# Neural-network predictions

CaSm2SnO6 (R-3) was studied in ML-r2SCAN + spin-orbit coupling, where its spin-splitting coefficient α for conduction electrons equals 0.000 eV Å. Within ML-DFT (r2SCAN), ZrTi2Au6 (C2/m) is found to have an imaginary part of the interband dielectric function at 0.75 eV of 39.